Machine-learning estimates, not calculations

orthorhombic Pd2B(110) deposited on orthorhombic V3B4(001) by ML-estimated r2SCAN+rVV10 => work of separation W_sep 3.63 J/m²